Within ML-r²SCAN, Hf4Co7Ge6 [Im-3m] is found to have a resistivity ρ at 300 K of 89 micro-ohm cm.

Within ML-r²SCAN, ruthenium in palladium at 450 K is found to have a grain boundary segregation free energy of -0.17 eV.

Within ML-r²SCAN, Al₃LaO₆ [C2/m] is found to have an optical permittivity ε_opt of 3.18.

Within ML-r2SCAN+rVV10 with HSE06 band edges, the Tl (0001)/LiTaO₃ (112̄0) interface is found to have an Ec − EF at the interface of 0.88 eV.

Sb₂PdRh₂Au [P2₁/c] was studied in ML-r²SCAN, where its modulus of elasticity in shear equals 38.6 GPa.

MnC4AlGe2 [P-6m2] was studied in ML-r²SCAN, where its modulus of elasticity in shear equals 111 GPa.

Within ML-HSE06 + spin-orbit coupling, GaP/GaAs on AlP(110) (remark: this method failed a lab check) is found to have a barrier height for holes going from GaP to GaAs of -0.74 eV.

Pb₁₈H₂₈I₄O₈ [P1̄] was studied in ML-HSE06, where its predicted electronic band gap equals 2.58 eV.

Within ML-r2SCAN+U, Ni₄UNa₁₆Po₃O₂₄ [Pnnm] is found to have an effective mass of holes of 11.9 m_0.

Within ML-r2SCAN+rVV10 with HSE06 band edges, the NdGa₂ (101̄1)/cubic CdS (110) contact, lattice match 2 (remark: this method failed a lab check; 4f levels left out) is found to have an Ec − EF at the interface of 0.01 eV.

Within ML-r²SCAN, Pd₃CuCoBaS₈ [P3m1] is found to have an E_form of -0.65 eV/atom.

Sr2InMoO6 [P21/c] was studied in ML-r2SCAN+U (remark: without LO-TO splitting), where its highest phonon wavenumber at q = 0 (without LO–TO splitting) equals 776 cm-1.